# Approximate values from a learned model for materials that may not exist

According to ML-r²SCAN, Si and Zr on each other's sites in ZrSiO4 (zirconium orthosilicate) (space group I4_1/a) (charge: 0) has an E_f (close antisite pair) of 6.1 eV.
At the ML-r²SCAN level, C6H8N4 (space group Pna2_1) shows an isotopically pure average lattice thermal conductivity at 300 K (r2SCAN, BTE) of 2.4 W/(m·K).
At the ML-r²SCAN level, a crystalline RuW gate on a-HfO2 (remark: a learned potential made the glass; this method failed a lab check) shows a metal gate effective work function of 4.2 eV.
At the ML-r²SCAN+rVV10 level, La3V5Bi3Sb3 (space group I4/mmm) shows a formation energy from the elements of -0.7 eV atom⁻¹.
At the ML-r²SCAN+rVV10 level, amorphous Sc92N8 oxide (remark: a learned potential made the glass) shows a density (d) of 3.9 g cm⁻³.
At the ML-r²SCAN level, amorphous Al57Si28Y8B7 oxynitride with 54% N (remark: a learned potential made the glass) shows an εs of 10.
According to ML-HSE, K10O3Br4 (space group R3m) has an estimated VBM–CBM gap of 2.3 eV.
According to ML-r²SCAN with HSE06 band edges, TiGa3 on InGaAs2(001) (remark: this method failed a lab check) has a Schottky barrier to the conduction band of -0.1 eV.
At the ML-r²SCAN level, a neutral O-site vacancy (V_O) in Pb8Hf5Ti3O24 (space group Pm) (O-rich) shows a ΔEf of 5.0 eV.
At the ML-r²SCAN+rVV10 with HSE06 band edges level, Ni(001) on PbF2(111) (fluorite structure) shows a Schottky barrier to the conduction band of 2.4 eV.
According to ML-r²SCAN+rVV10 with HSE06 band edges, a substitutional Cl impurity at the Se site (Cl_Se) in CdAlSbSe (space group R3m) (in the growth that favours it most) (remark: further charges may be stable) has a formation energy for EF in the middle of the band gap of 0.8 eV.
At the ML-HSE level, CsV3Ag3O11 (space group Cm) shows an electronic part of the relative permittivity (εel) of 5.4.
At the ML-r²SCAN level, the (0001) surface of Ti5CS4 (space group R-3m) shows a surface energy σ of 1.3 J m-2.
At the ML-r²SCAN+rVV10 level, glassy Sn16Ge21Se63 (at.%) (remark: a learned potential made the glass) shows a formation energy per atom of -0.2 eV atom⁻¹.
At the ML-HSE06+SOC level, the SiGe (Ge content 96.875%)/SiGe (Ge content 93.75%) interface (substrate: Ge(110)) (remark: this method failed a lab check) shows a valence-band edge of Si0.03125Ge0.96875 above that of Si0.0625Ge0.9375 of 0.0 eV.
At the ML-r²SCAN level, a neutral Sb-site vacancy (V_Sb) in Hf4LiSb (space group P4/mcc) (Sb-rich) shows a ΔEf of 3.5 eV.
At the ML-HSE level, Al24GeSi5O48 (space group P2/m) shows an estimated VBM–CBM gap of 5.9 eV.
At the ML-r²SCAN level, AlIn6HfO12 (space group R-3) shows a B0 of 169 GPa.
According to ML-r²SCAN with HSE06 band edges, 3C-SiC(110) contacted by Cu3Se2 (remark: this method failed a lab check) has a Schottky barrier to the conduction band of 0.4 eV.
At the ML-r²SCAN level, Pd2TaO6 (space group P4_2nm) shows a shear elastic modulus of 74 GPa.
According to ML-r²SCAN with HSE06 band edges, a substitutional Cu impurity at the Zn site (Cu_Zn) in ordered Mg0.5Zn0.5O (space group Pmc2_1) (in the growth that favours it most) (remark: further charges may be stable) has a formation energy for EF in the middle of the band gap of 0.8 eV.
At the ML-r²SCAN level, a Pb3Sn gate on a-HfO2 (remark: a learned potential made the glass) shows an unrelaxed W_sep of 0.3 J m-2.
According to ML-r²SCAN, Sr3W2O9 (space group R-3c) has a direction-averaged coefficient of linear thermal expansion (CLTE) at 300 K of 18 ppm/°C.
According to ML-r²SCAN, ZnS(110) contacted by TiP has a γ_int of 0.8 J m-2.